largely disordered PtTi/a-Al2O3 by ML-r²SCAN (remark: a learned potential made the glass; this method failed a lab check) → effective workfunction Φ_eff 4.03 eV
amorphous Al50In40Mo10 oxide by ML-r2SCAN+rVV10 (remark: a learned potential made the glass) → formation energy relative to the pure elements -2.55 eV/atom
ordered Sr1.5Ca0.5MnBi5 (space group P-4, tetragonal) by ML-r2SCAN+rVV10 → predicted band gap Eg 0.00 eV
Ba4TaSbRh2O12 (space group Fm-3m, cubic) by ML-GW (G0W0 from r2SCAN) → predicted band gap Eg 2.32 eV
full-Heusler Co2MnAl by ML-GGA-PBEsol → electrical resistivity at 300 K 33.3 uOhm cm
ordered MgSbAs2.5P0.5 (space group P2/m, monoclinic) by ML-r²SCAN → G-modulus 22.2 GPa
KTmMo2O8 (space group P4/nnc, tetragonal) by ML-r²SCAN → E_f -2.63 eV/atom
Ca2AgAlF8 (space group Cmmm, orthorhombic) by ML-HSE → ε_inf 2.05
Fm-3m HoN(100) on R-3c LaAlO3(10-14) by ML-r2SCAN+rVV10 with HSE06 band edges (remark: 4f levels left out) → ΔEv (HoN relative to LaAlO3) 3.22 eV
bcc calcium, dilute-limit Si incorporation by ML-r²SCAN → solution energy E_sol (elemental solute reference) -0.38 eV
Ag3Ga2P3 (space group Pm, monoclinic) by ML-r2SCAN+rVV10 → bulk modulus 81 GPa
YWN3 (11-20) surface (space group R3m, rhombohedral) by ML-r²SCAN → ionisation energy 5.16 eV
Sr2Pt4ZnSb3 (space group P-4m2, tetragonal) by ML-r²SCAN → plasma frequency 4.34 eV
barium iodide (001) surface (space group Pnma, orthorhombic) by ML-r²SCAN → surface energy 0.21 J/m2
Rb3BeF5 (space group I4/mcm) by ML-r²SCAN → ε_inf 2.01
Al3Zn3GaAg2 (111) surface (space group F-43m, cubic) by ML-r2SCAN+rVV10 → E_vac − EF 4.32 eV